These calculated values have been blurred a little, so none is exact

crystal; case; functional; binding energy of the pair in charge state +1 [eV]
monoclinic HfO2; yttrium on the hafnium site beside tungsten replacing a hafnium atom; approximate HSE06; 0.1